Machine-learning estimates, not calculations

estimated r2SCAN+rVV10 predicts that a hexagonal Mg(0001)/monoclinic Ag$_2$SiS$_3$(001) junction (remark: this method failed a lab check: work of separation) has a work of separation of 0.7 J/m².
estimated r2SCAN+rVV10 predicts that a cubic Ba$_3$SnO(111)/hexagonal AuSn(0001) junction has a work of separation of 2.2 J/m².